KF2 (Pnma), interstitial H by an ML model of the study of a defect (r2SCAN+rVV10, against HSE06's band edges) (remark: further charges may be stable) → formation energy of the defect with the Fermi level at mid-gap, under growth conditions that favour it 0.63 eV
Cu2WO4 (I-42m), Ni on Cu's site, in the growth that favours it most by ML-r2SCAN+rVV10 with HSE06 band edges (remark: further charges may be stable) → formation energy (E_F = E_g/2) 1.03 eV
ordered Hg0.5Cd0.5Se0.5S0.5 (R3m), lithium incorporated on the cadmium sublattice (Li_{Cd}), in the growth that favours it most by ML-r2SCAN+rVV10 with HSE06 band edges (remark: further charges may be stable) → formation energy (E_F = E_g/2) 0.36 eV
BaEr2PtO5 (Pnma), nitrogen incorporated on the oxygen sublattice (N_{O}), in the growth that favours it most by ML-r2SCAN with HSE06 band edges (remark: further charges may be stable) → formation energy (E_F = E_g/2) 3.01 eV
YMgAlSe4 (Imma), ruthenium incorporated on the yttrium sublattice (Ru_{Y}), in the growth that favours it most by ML-r2SCAN+rVV10 with HSE06 band edges (remark: further charges may be stable) → formation energy (E_F = E_g/2) 0.99 eV
K2GeTe4 (Pnma), K on Ge's site, in the growth that favours it most by ML-r2SCAN with HSE06 band edges (remark: further charges may be stable) → formation energy (E_F = E_g/2) 1.92 eV
GeO2 (P3121), magnesium incorporated on the germanium sublattice (Mg_{Ge}), in the growth that favours it most by ML-r2SCAN with HSE06 band edges (remark: further charges may be stable) → formation energy (E_F = E_g/2) 3.91 eV
Zn2Si2Ag4SnS9 (Pc), arsenic incorporated on the sulfur sublattice (As_{S}), in the growth that favours it most by ML-r2SCAN with HSE06 band edges (remark: further charges may be stable) → formation energy (E_F = E_g/2) 0.67 eV
CaMg2As2 (P-3m1), calcium vacancy (V_{Ca}), in the growth that favours it most by ML-r2SCAN+rVV10 with HSE06 band edges (remark: further charges may be stable) → formation energy (E_F = E_g/2) 0.84 eV
Sc2O3 (Ia-3), oxygen self-interstitial (O_{i}) by an ML model of the study of a defect (r2SCAN, against HSE06's band edges) (remark: further charges may be stable) → formation energy of the defect with the Fermi level at mid-gap, under growth conditions that favour it 1.11 eV
anti-Ruddlesden–Popper Ca4Bi2O, nitrogen incorporated on the calcium sublattice (N_{Ca}) by an ML model of the study of a defect (r2SCAN+rVV10, against HSE06's band edges) (remark: further charges may be stable) → formation energy of the defect with the Fermi level at mid-gap, under growth conditions that favour it 3.12 eV
BaGa2Ge2O8 (P21/c), europium incorporated on the barium sublattice (Eu_{Ba}), in the growth that favours it most by ML-r2SCAN with HSE06 band edges (remark: further charges may be stable) → formation energy (E_F = E_g/2) 0.29 eV
CdTe (P63mc), zinc at an interstitial site (Zn_{i}) by an ML model of the study of a defect (r2SCAN, against HSE06's band edges) (remark: further charges may be stable) → formation energy of the defect with the Fermi level at mid-gap, under growth conditions that favour it 1.32 eV
SrCa5O6 (C2/m), calcium self-interstitial (Ca_{i}), in the growth that favours it most by ML-r2SCAN with HSE06 band edges (remark: further charges may be stable) → formation energy (E_F = E_g/2) 3.50 eV
ordered Mg0.75Hg0.25Se (P-43m), thulium incorporated on the magnesium sublattice (Tm_{Mg}), in the growth that favours it most by ML-r2SCAN+rVV10 with HSE06 band edges (remark: further charges may be stable) → formation energy (E_F = E_g/2) 0.60 eV
Ba2ThTiO6 (P4/mmm), bromine at an interstitial site (Br_{i}) by an ML model of the study of a defect (r2SCAN, against HSE06's band edges) (remark: further charges may be stable) → formation energy of the defect with the Fermi level at mid-gap, under growth conditions that favour it 5.14 eV
ordered Mg0.5Cd0.5GeP2 (I-4), antimony incorporated on the germanium sublattice (Sb_{Ge}) by an ML model of the study of a defect (r2SCAN, against HSE06's band edges) (remark: further charges may be stable) → formation energy of the defect with the Fermi level at mid-gap, under growth conditions that favour it 1.13 eV
SrHf(PO4)2 (P-1), gadolinium incorporated on the strontium sublattice (Gd_{Sr}), in the growth that favours it most by ML-r2SCAN with HSE06 band edges (remark: further charges may be stable) → formation energy (E_F = E_g/2) 0.10 eV
ordered Ga0.875Al0.125As (F-43m), antisite arsenic on the aluminum sublattice (As_{Al}), in the growth that favours it most by ML-r2SCAN+rVV10 with HSE06 band edges (remark: further charges may be stable) → formation energy (E_F = E_g/2) 1.52 eV
GaAl2As3 (Cc), cobalt incorporated on the arsenic sublattice (Co_{As}), in the growth that favours it most by ML-r2SCAN with HSE06 band edges (remark: further charges may be stable) → formation energy (E_F = E_g/2) 2.29 eV
Ba2P2TeO9 (P-1), N on Te's site, in the growth that favours it most by ML-r2SCAN with HSE06 band edges (remark: further charges may be stable) → formation energy (E_F = E_g/2) 3.38 eV
Cs4MgBi2 (P21/c), bismuth self-interstitial (Bi_{i}), in the growth that favours it most by ML-r2SCAN with HSE06 band edges (remark: further charges may be stable) → formation energy (E_F = E_g/2) 0.90 eV
ordered ZnSe0.5S0.5 (R3m), antisite sulfur on the selenium sublattice (S_{Se}), in the growth that favours it most by ML-r2SCAN with HSE06 band edges (remark: further charges may be stable) → formation energy (E_F = E_g/2) -0.04 eV
Mg3ZnO4 (Pm-3m), Al on Mg's site, in the growth that favours it most by ML-r2SCAN with HSE06 band edges (remark: further charges may be stable) → formation energy (E_F = E_g/2) 0.23 eV